Output of a DFT surrogate for materials that may not exist:

We ran ML-r2SCAN on the (010) surface of BaSbO2Cl [Cmcm] and found that its directionally averaged tensile surface stress is 0.12 N/m.
When the (100) surface of Mn3Pd [P4/mmm] is calculated with ML-r2SCAN, the directionally averaged tensile surface stress is 1.01 N/m.
We ran ML-r2SCAN on the (310) surface of ZrTaN [I4/mmm] and found that its directionally averaged tensile surface stress is 2.70 N/m.
When a (100)-oriented NbPdP surface [Pnma, #62] is calculated with ML-r2SCAN, the directionally averaged tensile surface stress is -0.33 N/m.
When the (0001) surface of Cs3NaW2O8 [P-3m1] is calculated with ML-r2SCAN, the directionally averaged tensile surface stress is 0.07 N/m.
We ran ML-r2SCAN on the (010) surface of Y3Ta2SbO12 [Pmm2] and found that its directionally averaged tensile surface stress is 1.33 N/m.
We ran ML-r2SCAN on a (100)-oriented Cr4Mg11 surface [P-1, #2] and found that its directionally averaged tensile surface stress is 0.61 N/m.
When a (010)-oriented AcSiBiSeS2 surface [Imm2, #44] is calculated with ML-r2SCAN, the directionally averaged tensile surface stress is 0.42 N/m.
We ran ML-r²SCAN+rVV10 on the (101) surface of AgCa2InSe4 [I-42m] and found that its directionally averaged tensile surface stress is 0.14 N/m.
When the (01-18) surface of Zn4RhPt3 [R-3m] is calculated with ML-r2SCAN, the directionally averaged tensile surface stress is 3.34 N/m.
When the (112) surface of Fe2Rh4NiGa [P4/mmm] is calculated with ML-r2SCAN, the directionally averaged tensile surface stress is 2.82 N/m.
We ran ML-r2SCAN on a (21-31)-oriented Sr2Nd3Ge4 surface [R-3m, #166] and found that its directionally averaged tensile surface stress is 0.70 N/m.
When a (10-12)-oriented Ca6CoN5 surface [P63/mcm, #193] is calculated with ML-r2SCAN, the directionally averaged tensile surface stress is 0.51 N/m.
When a (001)-oriented CaMgGe surface [Pnma, #62] is calculated with ML-r2SCAN, the directionally averaged tensile surface stress is 0.34 N/m.
We ran ML-r2SCAN on a (311)-oriented Zn3FeS4 surface [Fm-3m, #225] and found that its directionally averaged tensile surface stress is 0.45 N/m.
When a (100)-oriented Y5MgZnO12 surface [C2/m, #12] is calculated with ML-r2SCAN, the directionally averaged tensile surface stress is 0.63 N/m.
We ran ML-r2SCAN on the (001) surface of FeSb2O4 [Pnma] and found that its directionally averaged tensile surface stress is 0.08 N/m.
When a (100)-oriented InBr2 surface [C2/c, #15] is calculated with ML-r2SCAN, the directionally averaged tensile surface stress is 0.13 N/m.
When the (10-10) surface of MoNiAs2 [P63/mmc] is calculated with ML-r2SCAN, the directionally averaged tensile surface stress is 2.29 N/m.
When a (10-11)-oriented Hf4O surface [R-3, #148] is calculated with ML-r2SCAN, the directionally averaged tensile surface stress is 1.97 N/m.
We ran ML-r2SCAN on the (021) surface of Ti3RuO [Cmcm] and found that its directionally averaged tensile surface stress is 1.47 N/m.
We ran ML-r2SCAN on a (001)-oriented RhZn surface [P21/c, #14] and found that its directionally averaged tensile surface stress is 1.81 N/m.
When the (041) surface of TmVN2 [Cmce] is calculated with ML-r2SCAN, the directionally averaged tensile surface stress is 1.66 N/m.
When a (301)-oriented ThHfGe surface [I4/mmm, #139] is calculated with ML-r2SCAN, the directionally averaged tensile surface stress is 1.63 N/m.